| Crystal | Theory | Remark | n-type Schottky barrier height [eV] |
|---|---|---|---|
| YZn12 on Ge(001) | ML-r2SCAN with HSE06 band edges | this method failed a lab check | 0.42 |
| Zr6FeAl2/Ge(111) metal-semiconductor junction | ML-r2SCAN with HSE06 band edges | this method failed a lab check | 0.47 |
| Mg2Au/ZnO(0001) metal-semiconductor junction | ML-r2SCAN with HSE06 band edges | this method failed a lab check | -0.51 |
| Nb3In/ZnO(10-10) metal-semiconductor junction | ML-r2SCAN with HSE06 band edges | this method failed a lab check | -0.11 |